Estimated by a model fitted to DFT

Pm-3m ScPt(110) on F-43m AlP(110); surrogate r2SCAN+rVV10 (remark: this method failed a lab check: work of separation); work of separation: 1.75 J/m²
CsCl-type thorium monotelluride (110) grown on tetragonal barium titanate (100); surrogate r2SCAN+rVV10 (remark: this method failed a lab check: work of separation); work of separation: 2.49 J/m²
cubic erbium antimonide (100) grown on hexagonal cadmium sulfide (10-10); surrogate r2SCAN+rVV10 (remark: this method failed a lab check: work of separation); work of separation: 0.76 J/m²
fcc copper(110) grown on rock-salt terbium nitride (100); surrogate r2SCAN+rVV10 (remark: this method failed a lab check: work of separation); work of separation: 1.79 J/m²
tetragonal NbPd3(001) grown on trigonal dititanium oxide (0001); surrogate r2SCAN+rVV10; work of separation: 5.11 J/m²
hexagonal Nb4AlC3(0001) grown on β′-TaRu(101); surrogate r2SCAN+rVV10; work of separation: 4.66 J/m²
P63/mmc Ta4AlC3(0001) on Pnma PdSi(111); surrogate r2SCAN+rVV10; work of separation: 4.3 J/m²
L21 Co2FeAl(100) grown on fcc gold(110); surrogate r2SCAN+rVV10; work of separation: 3.5 J/m²
hexagonal nickel arsenide (10-10) grown on monoclinic magnesium tungstate (010); surrogate r2SCAN+rVV10 (remark: this method failed a lab check: work of separation); work of separation: 0.28 J/m²
P4mm PbTiO3(100) on Pnnm Bi2O2S(110); surrogate r2SCAN+rVV10; work of separation: 0.99 J/m²
cubic Ir3Ge7(100) grown on cubic sodium bromide (110); surrogate r2SCAN+rVV10 (remark: this method failed a lab check: work of separation); work of separation: 0.51 J/m²
orthorhombic dimolybdenum carbide (101) grown on cubic LaPb3(111); surrogate r2SCAN+rVV10; work of separation: 2.57 J/m²
silica(001) (P41212) grown on cubic boron arsenide (110); surrogate r2SCAN+rVV10; work of separation: 1.47 J/m²
B-terminated rhenium diboride (0001)/aluminum(001) interface; surrogate r2SCAN+rVV10 (remark: this method has passed no lab check, and failed one on pairs that react); work of separation: 2.21 J/m²
η′-Cu6Sn5(110) grown on δ-NbN(100); surrogate r2SCAN+rVV10; work of separation: 1.4 J/m²
hexagonal thulium(0001) grown on orthorhombic ditungsten carbide (010); surrogate r2SCAN+rVV10; work of separation: 4.44 J/m²
hexagonal pentatitanium trisilicide (10-11) grown on tetragonal CoPt(100); surrogate r2SCAN+rVV10; work of separation: 4.97 J/m²
bcc tantalum(100) grown on orthorhombic V3B4(110); surrogate r2SCAN+rVV10; work of separation: 4.79 J/m²
P6/mmm ScB2(11-20) on P63/mmc Cd(0001); surrogate r2SCAN+rVV10; work of separation: 1.85 J/m²
gallium selenide (0001) (P63/mmc) grown on scheelite-type CaZnF4(112); surrogate r2SCAN+rVV10; work of separation: 0.34 J/m²
Pna21 MgGeN2(100) on C2/c ZnSiO3(110); surrogate r2SCAN+rVV10; work of separation: 1.62 J/m²
hexagonal AuSn(10-10) grown on grossite calcium dialuminate (100); surrogate r2SCAN+rVV10 (remark: this method failed a lab check: work of separation); work of separation: 0.66 J/m²
hexagonal ruthenium(10-10) grown on orthorhombic ZrPtGe(001); surrogate r2SCAN+rVV10; work of separation: 4.24 J/m²
orthorhombic palladium monosilicide (101) grown on monoclinic Ba3As14(011); surrogate r2SCAN+rVV10 (remark: this method failed a lab check: work of separation); work of separation: 0.64 J/m²
orthorhombic Nb2B3(010) grown on tetragonal yttrium tetraboride (001); surrogate r2SCAN+rVV10; work of separation: 4.8 J/m²
CsCl-type NdCd(110) grown on cubic strontium titanate (110); surrogate r2SCAN+rVV10 (remark: this method failed a lab check: work of separation); work of separation: 2.07 J/m²
P-31c Ti6O(10-10) on Im-3m Ta(110); surrogate r2SCAN+rVV10; work of separation: 4.23 J/m²
monoclinic Ni3Sn4(20-1) grown on rhombohedral PtTe(0001); surrogate r2SCAN+rVV10; work of separation: 1.09 J/m²
cubic holmium monotelluride (100) grown on bcc cesium(110); surrogate r2SCAN+rVV10; work of separation: 0.42 J/m²
cubic gallium antimonide (110) grown on hexagonal indium nitride (11-20); surrogate r2SCAN+rVV10; work of separation: 1.36 J/m²
cubic cobalt disilicide (110) grown on tetragonal InGaSb2(112) [zincblende (110)]; surrogate r2SCAN+rVV10 (remark: this method failed a lab check: work of separation); work of separation: 1.55 J/m²
olivine-type beryllium aluminate (010) grown on rhombohedral boron(10-11); surrogate r2SCAN+rVV10; work of separation: 1.7 J/m²